ML estimates for real and hypothetical materials.

We ran ML-r2SCAN+U+rVV10 on ScTiF6·4H2O (P21/c) (remark: without LO-TO splitting) and found that its maximum zone-center phonon frequency (no LO-TO splitting) is 3625 1/cm.

When Nd₄HfMgW₂O₁₅ (#15) is calculated with ML-r2SCAN (remark: without LO-TO splitting), the maximum zone-center phonon frequency (no LO-TO splitting) is 856 1/cm.

We ran ML-r2SCAN on Gd5In3O12 (C2) (remark: without LO-TO splitting) and found that its maximum zone-center phonon frequency (no LO-TO splitting) is 586 1/cm.

We ran ML-r2SCAN+rVV10 on CsPbBr₃ (#139) (remark: without LO-TO splitting) and found that its maximum zone-center phonon frequency (no LO-TO splitting) is 140 1/cm.

When Sc₃V₃Cu₄C₆O₉ (#166) is calculated with ML-r2SCAN (remark: without LO-TO splitting), the maximum zone-center phonon frequency (no LO-TO splitting) is 1326 1/cm.

We ran ML-HSE06 on SrGaAsO₅ (#152) (remark: without LO-TO splitting) and found that its maximum zone-center phonon frequency (no LO-TO splitting) is 912 1/cm.

We ran ML-r2SCAN+U on Mg5ZnO6 (C2/m) (remark: without LO-TO splitting) and found that its maximum zone-center phonon frequency (no LO-TO splitting) is 594 1/cm.

When CuAs₂O₄ (#58) is calculated with ML-r2SCAN (remark: without LO-TO splitting), the maximum zone-center phonon frequency (no LO-TO splitting) is 820 1/cm.

When Be₂SiO₃(CN₂) (#189) is calculated with ML-PBE0 (remark: without LO-TO splitting), the maximum zone-center phonon frequency (no LO-TO splitting) is 1883 1/cm.

When SmBO₃ (#167) is calculated with ML-r2SCANh (remark: without LO-TO splitting), the maximum zone-center phonon frequency (no LO-TO splitting) is 1298 1/cm.

We ran ML-r2SCAN+rVV10 on vacancy-ordered double perovskite Cs₂ZrCl₆ (remark: without LO-TO splitting) and found that its maximum zone-center phonon frequency (no LO-TO splitting) is 320 1/cm.

When PbFeP₂O₇ (#2) is calculated with ML-r2SCAN+U (remark: without LO-TO splitting), the maximum zone-center phonon frequency (no LO-TO splitting) is 1175 1/cm.

When CdPtWO₆ (#149) is calculated with ML-r2SCAN (remark: without LO-TO splitting), the maximum zone-center phonon frequency (no LO-TO splitting) is 782 1/cm.

We ran ML-r2SCAN on Sn₂Ge₆B₆O₂₃ (#194) (remark: without LO-TO splitting) and found that its maximum zone-center phonon frequency (no LO-TO splitting) is 1364 1/cm.

We ran ML-r2SCAN on BaAlGe (P-6m2) (remark: without LO-TO splitting) and found that its maximum zone-center phonon frequency (no LO-TO splitting) is 346 1/cm.

When Sr₂MgTeO₆ (#14) is calculated with ML-r2SCAN (remark: without LO-TO splitting), the maximum zone-center phonon frequency (no LO-TO splitting) is 767 1/cm.

We ran ML-r2SCAN+rVV10 on Na6MgCd8Al8P16 (P1) (remark: without LO-TO splitting) and found that its maximum zone-center phonon frequency (no LO-TO splitting) is 433 1/cm.

We ran ML-r2SCAN+U+rVV10 on Cu4MoO2F19 (P1) (remark: without LO-TO splitting) and found that its maximum zone-center phonon frequency (no LO-TO splitting) is 1201 1/cm.

When Ti₃ScN₄ (#221) is calculated with ML-r2SCAN (remark: without LO-TO splitting), the maximum zone-center phonon frequency (no LO-TO splitting) is 598 1/cm.

When AgY3S5 (C2/m) is calculated with ML-r2SCAN (remark: without LO-TO splitting), the maximum zone-center phonon frequency (no LO-TO splitting) is 339 1/cm.

We ran ML-r2SCAN+U on Gd₃BiTi₄O₁₄ (#4) (remark: without LO-TO splitting) and found that its maximum zone-center phonon frequency (no LO-TO splitting) is 806 1/cm.

When Zn₃Cd₇GeSe₁₂ (#160) is calculated with ML-r2SCAN+rVV10 (remark: without LO-TO splitting), the maximum zone-center phonon frequency (no LO-TO splitting) is 241 1/cm.

We ran ML-r2SCAN on InGeSi (#12) (remark: without LO-TO splitting) and found that its maximum zone-center phonon frequency (no LO-TO splitting) is 417 1/cm.

When Pr3NbO7 (R-3) is calculated with ML-r2SCAN (remark: without LO-TO splitting), the maximum zone-center phonon frequency (no LO-TO splitting) is 776 1/cm.

We ran ML-r2SCAN on ZrMg₂Zn (#225) (remark: without LO-TO splitting) and found that its maximum zone-center phonon frequency (no LO-TO splitting) is 260 1/cm.

We ran ML-r2SCAN+U on AlCrPbO₆ (#102) (remark: without LO-TO splitting) and found that its maximum zone-center phonon frequency (no LO-TO splitting) is 757 1/cm.

When Ba₃PbTi₈F₄₀ (#8) is calculated with ML-PBE0 (remark: without LO-TO splitting), the maximum zone-center phonon frequency (no LO-TO splitting) is 725 1/cm.

When Ag3Cu5O4 (C2/m) is calculated with ML-r2SCAN+U (remark: without LO-TO splitting), the maximum zone-center phonon frequency (no LO-TO splitting) is 655 1/cm.

When Cs₄Ru(NO₂)₆ (#148) is calculated with ML-r2SCAN (remark: without LO-TO splitting), the maximum zone-center phonon frequency (no LO-TO splitting) is 1423 1/cm.

We ran ML-r2SCAN on Ba₄Sr₈CaNi₃S₁₆ (#10) (remark: without LO-TO splitting) and found that its maximum zone-center phonon frequency (no LO-TO splitting) is 321 1/cm.

When Ti₂Nb₆MoO₁₉ (#154) is calculated with ML-r2SCAN+U (remark: without LO-TO splitting), the maximum zone-center phonon frequency (no LO-TO splitting) is 819 1/cm.

We ran ML-r2SCAN on BaSr7Sb7AsO20 (C222) (remark: without LO-TO splitting) and found that its maximum zone-center phonon frequency (no LO-TO splitting) is 734 1/cm.